Machine-learning estimates, not calculations

We ran surrogate r2SCAN+rVV10 on Pmmn RuB2(001) on P3121 GaPO4(0001) (remark: this method failed a lab check: work of separation) and found that its ideal work of separation (W<sub>sep</sub>) is 2.29 J/m².

When orthorhombic Ta<sub>3</sub>N<sub>5</sub>(001) covered by L21 Co<sub>2</sub>FeSi(111) is calculated with surrogate r2SCAN+rVV10 (remark: this method failed a lab check: work of separation), the ideal work of separation (W<sub>sep</sub>) is 3.59 J/m².

When cubic BP(110) covered by perovskite CaSnO<sub>3</sub>(001) is calculated with surrogate r2SCAN+rVV10, the ideal work of separation (W<sub>sep</sub>) is 2.72 J/m².

When cubic PtP<sub>2</sub>(110) covered by cubic SrZrO<sub>3</sub>(110) is calculated with surrogate r2SCAN+rVV10, the ideal work of separation (W<sub>sep</sub>) is 1.42 J/m².

When cubic CeO<sub>2</sub>(110) covered by monoclinic Pd<sub>7</sub>Se<sub>2</sub>(001) is calculated with surrogate r2SCAN+rVV10 (remark: this method failed a lab check: work of separation), the ideal work of separation (W<sub>sep</sub>) is 1.31 J/m².

When cubic GaP(110) covered by tetragonal PdHg(110) is calculated with surrogate r2SCAN+rVV10 (remark: this method failed a lab check: work of separation), the ideal work of separation (W<sub>sep</sub>) is 1.21 J/m².

We ran surrogate r2SCAN+rVV10 on cubic Cu<sub>3</sub>TaSe<sub>4</sub>(110) covered by orthorhombic RuSb<sub>2</sub>(110) and found that its ideal work of separation (W<sub>sep</sub>) is 0.79 J/m².

When body-centered tetragonal In(110) covered by cubic LaSe(100) is calculated with surrogate r2SCAN+rVV10, the ideal work of separation (W<sub>sep</sub>) is 1.15 J/m².

We ran surrogate r2SCAN+rVV10 on trigonal BaMg<sub>2</sub>Sb<sub>2</sub>(0001) covered by tetragonal FePt(101) (remark: this method failed a lab check: work of separation) and found that its ideal work of separation (W<sub>sep</sub>) is 1.89 J/m².

When CrB-type NiB(110) covered by cubic NbN(100) is calculated with surrogate r2SCAN+rVV10, the ideal work of separation (W<sub>sep</sub>) is 2.19 J/m².

We ran surrogate r2SCAN+rVV10 on orthorhombic KAs(001) covered by tetragonal LaOCl(001) and found that its ideal work of separation (W<sub>sep</sub>) is 0.28 J/m².

We ran surrogate r2SCAN+rVV10 on hexagonal AlN(10-10) covered by B2 HoRh(100) (remark: this method failed a lab check: work of separation) and found that its ideal work of separation (W<sub>sep</sub>) is 2.63 J/m².

When Pm-3m ScAl3(111) on I-42d SiO2(101) is calculated with surrogate r2SCAN+rVV10 (remark: this method failed a lab check: work of separation), the ideal work of separation (W<sub>sep</sub>) is 2.09 J/m².

When Cu(001)/Ru-terminated RuSi(111) is calculated with surrogate r2SCAN+rVV10 (remark: this method has passed no lab check, and failed one on pairs that react), the separation work is 3.19 J/m².

When orthorhombic CsO(011) covered by orthorhombic ZnSiN<sub>2</sub>(010) is calculated with surrogate r2SCAN+rVV10, the ideal work of separation (W<sub>sep</sub>) is 0.48 J/m².

When hexagonal La(0001) covered by cubic TmAu(111) is calculated with surrogate r2SCAN+rVV10, the ideal work of separation (W<sub>sep</sub>) is 2.23 J/m².

When Sc(0001)/TiC(110) is calculated with surrogate r2SCAN+rVV10 (remark: this method has passed no lab check, and failed one on pairs that react), the separation work is 4.68 J/m².

We ran surrogate r2SCAN+rVV10 on tetragonal BaHI(001) covered by cubic BaS(100) and found that its ideal work of separation (W<sub>sep</sub>) is 0.33 J/m².

We ran surrogate r2SCAN+rVV10 on P63/mmc Zr(10-10) on I4/mcm Hf2Ge(101) and found that its ideal work of separation (W<sub>sep</sub>) is 3.71 J/m².

We ran surrogate r2SCAN+rVV10 on monoclinic HgCdO<sub>2</sub>(11-1) covered by tetragonal Nb<sub>21</sub>S<sub>8</sub>(100) (remark: this method failed a lab check: work of separation) and found that its ideal work of separation (W<sub>sep</sub>) is 3.16 J/m².

We ran surrogate r2SCAN+rVV10 on hexagonal Na<sub>3</sub>P(0001) covered by rhombohedral AlF<sub>3</sub>(0001) and found that its ideal work of separation (W<sub>sep</sub>) is 1.64 J/m².

When TiAl(101)/OsB<sub>2</sub>(210) is calculated with surrogate r2SCAN+rVV10 (remark: this method has passed no lab check, and failed one on pairs that react), the separation work is 3.95 J/m².

We ran surrogate r2SCAN+rVV10 on perovskite LaLuO<sub>3</sub>(001) covered by hexagonal PdTe(10-10) (remark: this method failed a lab check: work of separation) and found that its ideal work of separation (W<sub>sep</sub>) is 0.87 J/m².

We ran surrogate r2SCAN+rVV10 on monoclinic Sr<sub>2</sub>Ru<sub>3</sub>O<sub>10</sub>(100) covered by L12 NbIr<sub>3</sub>(110) and found that its ideal work of separation (W<sub>sep</sub>) is 3.1 J/m².

We ran surrogate r2SCAN+rVV10 on bcc Mo(110) covered by L10 MnPt(001) and found that its ideal work of separation (W<sub>sep</sub>) is 4.47 J/m².

When hexagonal InN(11-20) covered by skutterudite IrAs<sub>3</sub>(100) is calculated with surrogate r2SCAN+rVV10, the ideal work of separation (W<sub>sep</sub>) is 1.73 J/m².

We ran surrogate r2SCAN+rVV10 on hexagonal Hf<sub>5</sub>Ge<sub>3</sub>(10-10) covered by cubic LaS(100) and found that its ideal work of separation (W<sub>sep</sub>) is 2.02 J/m².

We ran surrogate r2SCAN+rVV10 on cubic RbF(100) covered by orthorhombic SrNbO<sub>3</sub>(101) (remark: this method failed a lab check: work of separation) and found that its ideal work of separation (W<sub>sep</sub>) is 1.61 J/m².

We ran surrogate r2SCAN+rVV10 on orthorhombic Pt<sub>2</sub>Ge<sub>3</sub>(201) covered by tetragonal CoPt(101) and found that its ideal work of separation (W<sub>sep</sub>) is 3.05 J/m².

When tetragonal Hf<sub>3</sub>Te<sub>2</sub>(001) covered by hexagonal LaGa<sub>2</sub>(10-12) is calculated with surrogate r2SCAN+rVV10, the ideal work of separation (W<sub>sep</sub>) is 0.88 J/m².

We ran surrogate r2SCAN+rVV10 on tetragonal CuAu(101) covered by rhombohedral NiS(11-20) and found that its ideal work of separation (W<sub>sep</sub>) is 1.51 J/m².

When orthorhombic Bi<sub>2</sub>S<sub>3</sub>(100) covered by tetragonal CoPt(100) is calculated with surrogate r2SCAN+rVV10 (remark: this method failed a lab check: work of separation), the ideal work of separation (W<sub>sep</sub>) is 1.8 J/m².